Estimates, from a fitted model

Table. ML-estimated band gap [electron volts].
Cd$_{2}$Cr$_{2}$O$_{5}$, 1.98
Rb$_{2}$NaTiCl$_{6}$, 2.25
In$_{0.02}$Ga$_{0.98}$N, 3.18
Tl$_{9}$GdS$_{6}$, 1.19
SrCoSeO, 1.49
Cd$_{2}$GaLiSe$_{4}$, 2.43
NbKS$_{2}$O$_{7}$, 3.73
Hf$_{0.01}$W$_{0.99}$S$_{2}$, 2.06
La2NiIrO6, 0.40
Cs$_{4}$Cu$_{3}$Bi$_{9}$Se$_{17}$, 0.45
Cs2Nb3VSeCl19, 1.59
Ba$_{2}$MgH$_{6}$, 3.43
KGePS$_{4}$, 2.79
Na$_{2}$S$_{4}$SiZn, 3.83
SrY$_{0.75}$Sc$_{0.25}$Si$_{4}$N$_{7}$, 4.68
HfV$_{2}$H$_{6}$O$_{10}$, 3.19
HfSn0.25Ti0.75O4, 3.57
K$_{2}$CuSe$_{2}$(H$_{2}$O)$_{2}$, 2.52
VInTeO6, 3.16
In$_{0.1}$Ga$_{0.9}$Sb, 0.63
Na$_{3}$VO$_{8}$, 2.54
NaLu$_{2}$HO$_{3}$, 4.72
CuNbN$_{1.92}$O$_{0.08}$, 1.41
LiNbCu3Se4, 2.25
TiH$_{3}$CsN$_{2}$O, 3.12
Sn$_{0.1}$Pb$_{0.9}$S, 0.51
Al$_{0.9}$Hg$_{0.1}$Sb$_{0.9}$Te$_{0.1}$, 1.33
Ag$_{3}$SeCl, 0.97
Ti0.1Al2Si0.9O5, 5.87
K6Ta3.03Nb0.97S22, 1.94
Zn3SmAs3, 0.42
Na$_{0.05}$Li$_{1.95}$ZnSn$_{3}$S$_{8}$, 2.13